These calculated values have been blurred a little, so none is exact.

In approximate r2SCAN, the lowest energy found relative to the nearest pair (charge +1, 4.34 Å apart) associated with the Zn–vacancy complex (ZnIn–VO) in bixbyite In₂O₃ (Ia3̄) is about 0.61 eV.
The approximate PBE0 transition level above valence band (0/-1) for Al on Zr's site next to Si on Hf's site in HfZrO4 (Pc, an ordered alloy) is 1.2 eV.
With approximate r²SCAN+rVV10 with HSE06 band edges, the hole barrier from the lower sheet into the upper for the WSe₂/GaSe vdW heterojunction (remark: this method failed a lab check: barrier for holes) is -1.4 eV.
The approximate HSE06 functional places the metastable transition level below conduction band (-4/-5) for the N–Si complex (NO–SiHf) in HfO₂ (Pca2₁) at -0.16 eV.
In approximate r²SCAN+rVV10 with HSE06 band edges, the electron barrier associated with cubic ZrRh₃(100)/tetragonal Cu₂ZnGeSe₄(001) (remark: this method failed a lab check: a barrier's change between two metals on one substrate) is 0.1 eV.
We consider the Cl–vacancy complex (ClO–VZr) in monoclinic ZrO₂ (remark: Cl_O–v_Zr can rearrange into a lower defect), for which the approximate HSE06 metastable transition level below conduction band (-1/-2) is about 2.7 eV.
For Al-vacancy-assisted migration of Al-site In in corundum Al₂O₃ (R3̄c, triply negative), we find the approximate r2SCAN migration barrier (in all three dimensions) to be about 2.91 eV.
The value we adopt for the approximate PBE0 transition level above valence band (+2/+1) of O vacancy in bixbyite In2O3 (Ia-3) is about 3.27 eV.
The approximate r2SCAN data give the upper bound on the migration barrier (in all three dimensions) for O-vacancy-assisted migration of O-site F in rhombohedral LiTaO₃ (R3c, singly positive) as about 1.89 eV.
In the approximate HSE06 description of Mn in place of Al or Ga at the interface of AlN on GaN(0001) (2.85×10¹⁴ per cm²) (remark: a nearly equal site gives another shift), the segregation energy (from the interior of AlN) is 0.01 eV.
For Ta-vacancy-assisted migration of Ta-site Re in bcc Ta (Im3̄m), the approximate r2SCAN solute-vacancy binding energy (positive if they attract) is about 0.2 eV.
The short answer is that the approximate HSE06 migration barrier (in all three dimensions) for Ar hopping between interstitial positions in diamond-cubic Ge (Fd3̄m, net charge 0) is 1.0 eV.
The metastable transition level above valence band (+6/+5) obtained with approximate HSE06 for the C–Cu complex (C_O–Cuᵢ) in α-Al₂O₃ (R3̄c) (remark: C_O–Cu_i(+5) can rearrange into a lower defect; C_O–Cu_i(+5) may not be converged; the host may rearrange around C_O–Cu_i(+5); a level of C_O–Cu_i may be missing) is 0.2 eV.
For the MoTeS/SbI₃ vdW heterojunction, the electron barrier from the lower sheet into the upper expected from approximate r²SCAN+rVV10 with HSE06 band edges is -1.19 eV.
Note on the F–vacancy complex (FO–VO) in rhombohedral LaAlO₃: lowest energy found relative to the nearest pair (charge +3, 5.36 Å apart) with approximate r2SCAN is -0.11 eV.
